- TiCo2/Si(001) interface: ML-r2SCAN with HSE06 band edges (remark: this method failed a lab check) Schottky barrier height for electrons 0.46 eV
- amorphous Ge18Sb21Se61: ML-r2SCAN+rVV10 (remark: a learned potential made the glass) mass density (ρ) 4.73 g/cm^3
- In0.25Al0.75As/In0.125Al0.875As on In0.625Ga0.375P(110): ML-HSE06+SOC (remark: this method failed a lab check) conduction band discontinuity ΔEc (positive if higher in In0.125Al0.875As) -0.04 eV
- Mg2Pd (No. 72), (010) surface: ML-DFT-r2SCAN surface energy per unit area 1.00 J m⁻²
- AlCrF6 (No. 148): ML-r2SCAN+U and HSE06 static εr 4.95
- BaLaCuTe2Se (No. 63): ML-r2SCAN+rVV10 hole effective mass 0.79 m₀
- V(110) coating on Ta-terminated Ta2B(001): ML-r2SCAN+rVV10 (remark: this method failed a lab check) separation work 5.03 J m⁻²
- ZrTe(10-11) deposited on RbLaS2(0001): ML-r2SCAN+rVV10 with HSE06 band edges (remark: this method failed a lab check) Schottky barrier height for electrons 2.89 eV
- C6H8ZnN10O2 (P21/c): ML-r2SCAN+rVV10 CBM effective mass 8.8 m₀
- SrCa3Ge2 (Pmc21), K on Sr's site: ML-DD-RSH-CAM (remark: further charges may be stable) acceptor ionization energy (-/0) 0.00 eV
- Rh4Ni2SnGe4 (No. 12): ML-DFT-r2SCAN room-temperature resistivity 34.1 μΩ·cm
- strontium molybdate(VI) (No. 88): ML-DFT-r2SCAN CBM effective mass 2.8 m₀